Estimates, from a fitted model

For each compound: ML-estimated C12 [GPa]; ML-estimated formation enthalpy [eV/atom]; ML-estimated thermal conductivity [W/(m K)]; ML-estimated incompressibility [GPa]
Rb3N = 7.3 0.08 1.26 10.1
Co0.5Fe0.5Al2O4 = 163 -2.9 6.0 213
Mn3Pd7 = 132 -0.33 36.2 147
B0.2Fe2.725Ca0.081Mg0.069Al1.9Si3O12 = 109 -2.8 4.38 178
TmBr3 (thulium bromide) = 9.8 -2.2 1.31 17.3
La0.3Tb0.7 = 24.7 -0.05 7.7 35.4
RuCu = 172 0.17 47.8 210
YFeCu4 = 82 -0.14 18.6 116
Ti0.95Ge3.05 = 48.5 -0.33 29.5 112
Fe6.3Cu2.7Co10Ni = 144 -0.05 84 175
Ho2V3Ga3O15 = 73 -2.7 3.26 121
YTi2Ru (Pm-3m) = 75 -0.33 21.7 107
Cr0.94F6Ga0.06 = 6.0 -2.1 1.48 11.7
K6Ni3Sb6S2O21 = 33.6 -1.7 1.30 37.9
Hf0.86Y0.14O1.909 = 133 -3.9 2.45 186
Fe2.74Ru0.2O (P6_3/mmc, hexagonal) = 129 -0.58 9.7 153
Y4C3 (I-43d, cubic) = 52 -0.53 4.01 89
HfAs12 = 30.3 -0.19 1.80 52
Nb3NiAl2C = 108 -0.55 9.8 204
Li2Ga4CdS8 = 26.1 -1.1 2.65 43.1
Sr3V2I3F13 = 23.1 -3.1 0.97 37.2
SrCuPF = 40.2 -2.0 2.60 78
Cl6Te = 4.83 -0.57 1.12 7.6
CoV = 157 -0.18 37.2 199
B3O8 = 16.9 -1.4 6.1 16.4
ordered Cs0.5Rb0.5Cl = 7.9 -2.3 0.92 17.1
KLiMoO4 (P63) = 24.5 -2.3 1.96 26.9
Ba5As3O12F = 44.9 -2.7 1.72 69
Al0.72Ga0.08Co6.32W0.88 = 169 -0.09 19.1 209
Tl2SeCl6 (Fm-3m, cubic) = 15.0 -0.76 0.56 20.3
Y3Ho5O12 = 107 -3.9 6.6 148
K2Ga2Sb7 = 16.3 -0.29 1.33 26.1